V$_{Mg}$ migration in MgGeAs$_2$ (No. 122) (ion charge: 2, path: the easiest) was studied in ML-HSE06 on a learned potential's paths, where its migration energy ΔE$_m$ equals 0.68 eV.

Within ML-r²SCAN, the (122) surface of PdAg4Fe7 (P-1) is found to have a vacuum work function of 4.45 eV.

Within ML-r²SCAN+U+rVV10, a (10$\bar{1}$1)-oriented surface of KNiI$_3$ (No. 194) (from the bulk band edges) is found to have a valence band maximum below the vacuum level of 5.99 eV.

Within ML-r²SCAN, LaRu$_4$B$_4$ (No. 86) is found to have a bulk modulus of 243 GPa.

Within ML-r²SCAN+rVV10 with HSE06 band edges, cubic AlSb(100) covered by orthorhombic Nb$_3$B$_4$(001) (remark: this method failed a lab check) is found to have a Φ$_{Bn}$ of 1.06 eV.

Arsenic incorporated on the beryllium sublattice in Cd$_3$BeTe$_4$ (No. 215) was studied in ML-HSE (remark: further charges may be stable), where its (0/1-) thermodynamic transition level above the valence band edge equals 1.42 eV.

Within ML-r²SCAN with HSE06's shift, Si-Ca-Zr-O-N glass (cation ratio Si:Ca:Zr = 79:13:8, N/(N+O) = 0.23) (remark: a learned potential made the glass; this method failed a lab check) is found to have a predicted Tauc gap of 4.66 eV.

Within ML-r²SCAN+rVV10 with HSE06 band edges, Co on Zn's site in Cd7ZnTe8 (F-43m) (in the growth that favours it most) (remark: further charges may be stable) is found to have a defect formation energy E^f for a mid-gap Fermi level of 0.38 eV.